Approximate values from a learned model for possibly hypothetical materials (not calculations).

With ML-DD-RSH-CAM, we obtain for a sulfur vacancy (V_S) in Mg₅O₄S [Immm] (remark: further charges may be stable) a transition level ε(+1/0) measured from the VBM of 3.79 eV.
With ML-r2SCAN+U, we obtain for HgNiO₂ [R3̄c] (at 300 K) an isotopically pure lattice thermal conductivity of 16.9 W m⁻¹ K⁻¹.
With ML-r2SCAN meta-GGA, we obtain for GaCs₂Br₅ [P4/mmm] an electron effective mass m* of 0.51 m_0.
Calculations on a stack of two NbO₂Br monolayers with ML-r2SCAN+rVV10 (remark: this method failed a lab check) yield a work of separation W_sep of 0.251 J m-2.
Calculations on AlBa₂SrN₃ [P2₁/c] with ML-r2SCAN meta-GGA yield an ion-clamped dielectric constant of 6.19.
Calculations on MgBaAs₂P₂O₁₀ [C2/c] (at 300 K) with ML-r2SCAN+U yield an isotopically pure lattice thermal conductivity of 1.85 W m⁻¹ K⁻¹.
Calculations on HC₂N₃O₃F₂ [P3] with ML-r2SCAN+rVV10 yield an electron effective mass m* of 8.2 m_0.
Calculations on NiGe on top of AlN(0001) with ML-r2SCAN meta-GGA yield an interfacial energy γ of 2.17 J m-2.
Calculations on Rb2Sr2HfSe6 [C2/m] with ML-r2SCAN+rVV10 yield a m_h* of 1.47 m_0.
Calculations on Sb on Ta's site in Ta2Pd3Se8 [Pbam] with ML-HSE06 hybrid DFT (remark: further charges may be stable) yield a transition level ε(+1/0) measured from the VBM of 0.20 eV.
Calculations on KZnF₃(110) (Pm3̄m) on an Al₄CO₄(110) (Cmc2₁) substrate with ML-r2SCAN+rVV10 with HSE06 band edges yield a VBO (KZnF₃ − Al₄CO₄) of -2.30 eV.
Calculations on a (101)-oriented surface of AuRhCa₂ [P4/mmm] with ML-r2SCAN meta-GGA yield an E_vac − E_F of 2.92 eV.